Surrogate-model predictions

{"compound": "P4/nmm ZrS (001) grown on P4₃2₁2 ZnP₂ (001)", "method": "ML-predicted r2SCAN+rVV10", "remark": "this method failed a lab check: work of separation", "work per unit area to separate the interface into two free surfaces [J m-2]": 0.69}
{"compound": "Fm-3m Pd (100) grown on P4/mbm V₃B₂ (110)", "method": "ML-predicted r2SCAN+rVV10", "work per unit area to separate the interface into two free surfaces [J m-2]": 5.23}
{"compound": "I4₁md NbP (103) grown on Fm-3m HfN (100)", "method": "ML-predicted r2SCAN+rVV10", "work per unit area to separate the interface into two free surfaces [J m-2]": 2.38}
{"compound": "F-43m BAs (111)A grown on Pbam Ca₂SnO₄ (010)", "method": "ML-predicted r2SCAN+rVV10", "work per unit area to separate the interface into two free surfaces [J m-2]": 2.91}
{"compound": "Fm-3m Co (111) grown on Cmcm Zr₃AlN (010)", "method": "ML-predicted r2SCAN+rVV10", "work per unit area to separate the interface into two free surfaces [J m-2]": 4.24}
{"compound": "Fm-3m YSe (100) grown on Fm-3m LiH (100)", "method": "ML-predicted r2SCAN+rVV10", "remark": "this method failed a lab check: work of separation", "work per unit area to separate the interface into two free surfaces [J m-2]": 0.35}
{"compound": "Pm-3m MgPd (111) grown on Pm-3m VRh₃ (110)", "method": "ML-predicted r2SCAN+rVV10", "work per unit area to separate the interface into two free surfaces [J m-2]": 3.84}
{"compound": "Fm-3m Ni (111) grown on C2/c Pd₅B₂ (100)", "method": "ML-predicted r2SCAN+rVV10", "work per unit area to separate the interface into two free surfaces [J m-2]": 3.56}
{"compound": "Pa-3 PdAs₂ (110) grown on Cmc2₁ BaMgF₄ (010)", "method": "ML-predicted r2SCAN+rVV10", "remark": "this method failed a lab check: work of separation", "work per unit area to separate the interface into two free surfaces [J m-2]": 0.4}
{"compound": "Fm-3m CdF₂ (111) grown on P-3m1 Ho₂O₂Se (0001)", "method": "ML-predicted r2SCAN+rVV10", "work per unit area to separate the interface into two free surfaces [J m-2]": 1.61}
{"compound": "P6/mmm ScB₂ (11-20) grown on Pm-3m ScRh₃ (110)", "method": "ML-predicted r2SCAN+rVV10", "work per unit area to separate the interface into two free surfaces [J m-2]": 4.95}
{"compound": "Ba(110) on BeAl2O4(101) (olivine structure)", "method": "ML-predicted r2SCAN+rVV10", "remark": "this method failed a lab check: a work of adhesion's change between two substrates", "reversible work per unit area to separate the interface into two free surfaces [J m-2]": 1.23}
{"compound": "Cc Ga2Se3(010) on Cc Cu2SiSe3(010)", "method": "ML-predicted r2SCAN+rVV10", "work per unit area to separate the interface into two free surfaces [J m-2]": 1.08}
{"compound": "Pm-3m TbZn(110) on I4/mcm Ni2B(211)", "method": "ML-predicted r2SCAN+rVV10", "work per unit area to separate the interface into two free surfaces [J m-2]": 3.39}
{"compound": "I4/mcm Mo₅Si₃ (100) grown on P-3m1 PdTe₂ (0001)", "method": "ML-predicted r2SCAN+rVV10", "work per unit area to separate the interface into two free surfaces [J m-2]": 2.44}
{"compound": "P6₃/mmc Er (10-10) grown on Im-3m W (110)", "method": "ML-predicted r2SCAN+rVV10", "work per unit area to separate the interface into two free surfaces [J m-2]": 3.63}
{"compound": "R-3m RbLuO₂ (0001) grown on P-3m1 La₂O₂S (0001)", "method": "ML-predicted r2SCAN+rVV10", "work per unit area to separate the interface into two free surfaces [J m-2]": 0.22}
{"compound": "P63/mcm Hf5Ge3(10-10) on R-3 CaSnO3(10-14)", "method": "ML-predicted r2SCAN+rVV10", "remark": "this method failed a lab check: work of separation", "work per unit area to separate the interface into two free surfaces [J m-2]": 3.17}
{"compound": "Pmmn Cu₃Al (100) grown on R-3m PtCoO₂ (0001)", "method": "ML-predicted r2SCAN+rVV10", "work per unit area to separate the interface into two free surfaces [J m-2]": 5.35}
{"compound": "I4/m Hf₅Te₄ (110) grown on R-3c Ni₃C (11-23)", "method": "ML-predicted r2SCAN+rVV10", "work per unit area to separate the interface into two free surfaces [J m-2]": 2.36}
{"compound": "P6₃/mmc Dy (0001) grown on P2₁2₁2₁ BeO₂H₂ (101)", "method": "ML-predicted r2SCAN+rVV10", "remark": "this method failed a lab check: work of separation", "work per unit area to separate the interface into two free surfaces [J m-2]": 1.2}
{"compound": "Fm-3m Yb(111) on Fm-3m Au(100)", "method": "ML-predicted r2SCAN+rVV10", "work per unit area to separate the interface into two free surfaces [J m-2]": 3.01}
{"compound": "P6₃/m Nb₃S₄ (11-20) grown on I4₁md NbAs (001)", "method": "ML-predicted r2SCAN+rVV10", "work per unit area to separate the interface into two free surfaces [J m-2]": 2.7}
{"compound": "Pm-3n Nb3Ge(110) on Im-3m Ra(110)", "method": "ML-predicted r2SCAN+rVV10", "work per unit area to separate the interface into two free surfaces [J m-2]": 1.79}
{"compound": "Fm-3m PbSe(111) on Pnma SrCO3(101)", "method": "ML-predicted r2SCAN+rVV10", "work per unit area to separate the interface into two free surfaces [J m-2]": 0.27}
{"compound": "P4/mmm NbIr(110) on Fd-3m TiW(100) [bcc (100)]", "method": "ML-predicted r2SCAN+rVV10", "work per unit area to separate the interface into two free surfaces [J m-2]": 4.81}
{"compound": "P6₃/mmc Tc (10-10) grown on P6₃/mmc MnBi (10-10)", "method": "ML-predicted r2SCAN+rVV10", "work per unit area to separate the interface into two free surfaces [J m-2]": 2.64}
{"compound": "Pm-3m HfIr3(100) on Cmcm LaRh(010)", "method": "ML-predicted r2SCAN+rVV10", "work per unit area to separate the interface into two free surfaces [J m-2]": 4.11}
{"compound": "P63/mmc NbSe2(0001) on Fm-3m Ir(110)", "method": "ML-predicted r2SCAN+rVV10", "work per unit area to separate the interface into two free surfaces [J m-2]": 2.1}
{"compound": "I4/mcm Ta2Ni(110) on P63/mmc WSe2(0001)", "method": "ML-predicted r2SCAN+rVV10", "remark": "this method failed a lab check: work of separation", "work per unit area to separate the interface into two free surfaces [J m-2]": 1.44}
{"compound": "Fm-3m YSe (100) grown on P4₂/mnm IrO₂ (100)", "method": "ML-predicted r2SCAN+rVV10", "work per unit area to separate the interface into two free surfaces [J m-2]": 3.42}
{"compound": "Al(001) on TiSi-ended Ti5Si3(10−11) (Mn5Si3 structure)", "method": "ML-predicted r2SCAN+rVV10", "remark": "this method has passed no lab check, and failed one on pairs that react", "reversible work per unit area to separate the interface into two free surfaces [J m-2]": 2.77}